These calculated values have been blurred a little, so none is exact

Crystal & Symmetry & System & Method & Remark & Result \\
\hline
alpha-Al2O3 & R-3c & C_Al substitutional defect and an extra O atom between lattice sites on neighbouring sites & approximate HSE06 & - & association energy for C_Al(-1) + O_i(-2) → C_Al–O_i(-3) 2.14 eV \\
wurtzite AlN & P63mc & substitutional Si on the Al sublattice next to Si on the Al site & approximate HSE06 & - & thermodynamic +2/0 level above the valence band 4.57 eV \\
β-Si3N4 & - & Si monovacancy next to P substituting for Si & approximate HSE06 & the host may rearrange around P_Si–v_Si(-2); P_Si–v_Si can rearrange into a lower defect & transition level above valence band (-2/-3) 2.63 eV \\
4H-SiC & - & N_i defect immediately neighbouring the C_Si substitutional defect & approximate HSE06 & C_Si–N_i(0) can rearrange into a lower defect; C_Si–N_i can rearrange into a lower defect; N_i can rearrange into a lower defect & binding energy (positive if they attract) (between neutral defects) 1.73 eV \\
wurtzite ZnO & - & C(i) with charge +4 & approximate r2SCAN & - & migration barrier (within the (0 0 1) plane) 1.42 eV \\
bixbyite Sc2O3 & - & Zr on Sc's site next to Zr on Sc's site & approximate HSE06 & - & association energy for Zr_Sc(-1) + Zr_Sc(0) → Zr_Sc–Zr_Sc(-1) 0.43 eV \\
bixbyite Y2O3 & - & V_O-V_Y complex & approximate HSE06 & the host may rearrange around v_O–v_Y(+3); the host may rearrange around v_Y(+1) & binding energy (positive if they attract) (v_O(+2) + v_Y(+1) → v_O–v_Y(+3)) 1.02 eV \\
monoclinic HfO2 & - & F occupying one O site as a nearest neighbour of an empty O lattice site & approximate HSE06 & - & +3/+2 level, VBM-referenced 3.22 eV \\